Estimates, from a fitted model

Columns: ML-estimated fundamental gap [eV]; ML-estimated Debye temperature [K]
SnTeS4, 1.61 213
Ga0.06Al0.94As, 2.24 385
Rb2Te8Pd, 0.79 141
EuAl2As2, 0.76 305
Ba3Li2Cd6Sb2Te13, 1.14 159
SrAl10Sn2S18, 3.22 306
ZnTe0.98S0.02 (F-43m, No. 216), 2.23 224
BiRb4Sb3Se7, 0.93 153
Zn10LiK7Se12S2, 2.90 223
Na2MnGe2S6, 2.44 244
CoSr2N2 (I4/mmm, No. 139), 1.11 315
KSbSe2O8, 4.02 263
RbBaAsS4 (Pnma), 2.90 185
MgH14SeO11, 5.82 374
Mo2Be2BaAs6, 0.43 284
Ga1.77Fe0.23O3, 3.61 561
CsPt2O3, 1.14 189
ZnCaGeS4, 3.22 305
Ca2ZnAs2, 1.49 326
NiSr2Ge2O7, 4.02 398
Cd0.96Co0.04S (F-43m, No. 216), 2.47 216
Al0.8Ga0.2BO3, 7.19 853
Bi2SeCl2O11, 4.30 232
La0.94Y0.06AlO3, 5.86 568